The (110) facet of Ti-V-Ru compound TiV2Ru2 (I4/mmm, tetragonal) was studied in ML-r2SCAN meta-GGA, where its surface energy γ equals 2.67 J m⁻².
Within ML-r2SCAN meta-GGA, the (10-12) facet of vanadium aluminum carbide (V2Al5C5) (P63/mmc, hexagonal) is found to have a surface energy γ of 1.83 J m⁻².
Within ML-r2SCAN meta-GGA, the (110) facet of Pb-Na-Al compound PbNa4Al4 (Pa-3, cubic) is found to have a surface energy γ of 0.48 J m⁻².
The (001) facet of lead tin oxide (PbSn9O20) (P2/c, monoclinic) was studied in ML-r2SCAN meta-GGA, where its surface energy γ equals 1.36 J m⁻².